# Estimates from a network trained on simulations (not first-principles results)

Q: What does ML-r2SCAN give for Ga2 Nb1 Sn4 Zn2 (space group C2/m)?
A: The stiffness matrix element C11 is 109 GPa.

Q: What does ML-r2SCAN give for pyrochlore Yb2Ru2O7?
A: The stiffness matrix element C11 is 339 GPa.

Q: What does ML-r2SCAN give for La9Hf3Al17TeO48 (space group P321)?
A: The stiffness matrix element C11 is 255 GPa.

Task: estimate the ML-r2SCAN result for La3Zn6Ni2Pd2Au7 (space group P-6m2).
Answer: stiffness matrix element C11 157 GPa

Q: What does ML-r2SCAN+U give for GaVF3 (space group Pm-3m)?
A: The stiffness matrix element C11 is 170 GPa.

Task: estimate the ML-r2SCAN result for Cu1 Pb3 Y5 (space group P63/mcm).
Answer: stiffness matrix element C11 124 GPa

Q: What does ML-r2SCAN give for Bi1 Zr1 (space group Pm-3m)?
A: The stiffness matrix element C11 is 141 GPa.

Q: What does ML-r2SCAN give for Ca1 Mg6 Ni6 (space group Immm)?
A: The stiffness matrix element C11 is 149 GPa.

Task: estimate the ML-r2SCAN result for Al1 Dy1 Pt1 (space group P-62m).
Answer: stiffness matrix element C11 167 GPa

Task: estimate the ML-r2SCAN+rVV10 result for Ag1 Ba1 La1 Se3 (space group Cmcm).
Answer: stiffness matrix element C11 96 GPa

Q: What does ML-r2SCAN give for Fe8 Ir1 Mo3 (space group P3m1)?
A: The stiffness matrix element C11 is 325 GPa.

Task: estimate the ML-r2SCAN+rVV10 result for CaBi4Ti4O15 (space group Cmc21).
Answer: stiffness matrix element C11 185 GPa